# Neural-network predictions for known or invented materials (not simulated directly)

## Ga1 V3 (Pm-3n), neutral vanadium-site vacancy, V-rich
ML-DFT (r2SCAN) results
E_f: 2.1 eV

## In1 O6 Pb2 Ta1 (Fm-3m), neutral oxygen-site vacancy, O-rich
ML-DFT (r2SCAN) results
E_f: 4.4 eV

## RuNi2Al2 (I4/mmm), neutral Ru vacancy, Ru-rich
ML-DFT (r2SCAN) results
E_f: 1.5 eV

## C2 Mo1 Sc1 (Pnma), neutral carbon-site vacancy, C-rich
ML-DFT (r2SCAN) results
E_f: 0.0 eV

## K4 O3 Rb2 S6 Sn3 (P42/nmc), neutral sulfur-site vacancy, S-rich
ML-DFT (r2SCAN) results
E_f: 1.8 eV

## S2 Sn1 (P42/nmc), neutral tin-site vacancy, Sn-rich
ML-r2SCAN+rVV10 results
E_f: 3.2 eV

## La1 Sb3 Sn1 Y3 (Pm-3m), neutral tin-site vacancy, Sn-rich
ML-DFT (r2SCAN) results
E_f: 1.2 eV

## Al2 Sb2 Y5 (Cmce), neutral antimony-site vacancy, Sb-rich
ML-DFT (r2SCAN) results
E_f: 4.0 eV

## Al2SiTe (I-42d), neutral Al vacancy, Al-rich
ML-DFT (r2SCAN) results
E_f: 2.6 eV

## C1 Rh1 V2 (P63/mmc), neutral carbon-site vacancy, C-rich
ML-DFT (r2SCAN) results
E_f: 2.2 eV

## Rb2Ni3Se4 (Fddd), neutral Se vacancy, Se-rich
ML-r2SCAN+rVV10 results
E_f: 2.7 eV

## As6 Hf8 P3 Zr4 (Amm2), neutral arsenic-site vacancy, As-rich
ML-DFT (r2SCAN) results
E_f: 3.3 eV

## zinc-blende BeO, neutral beryllium-site vacancy, Be-rich
ML-DFT (r2SCAN) results
E_f: 9.8 eV

## Hf1 Ni4 Zn1 (F-43m), neutral zinc-site vacancy, Zn-rich
ML-DFT (r2SCAN) results
E_f: 1.9 eV

## Cr1 Hg1 Ir1 O6 (C2), neutral oxygen-site vacancy, O-rich
ML-DFT (r2SCAN) results
E_f: 1.8 eV

## Ag2 Bi1 Hg2 Zr15 (P42/m), neutral zirconium-site vacancy, Zr-rich
ML-r2SCAN+rVV10 results
E_f: 1.9 eV